At the ML-GGA-PBEsol level, Ca3V2C4 in P-3m1 shows an estimated band gap of 0.00 eV.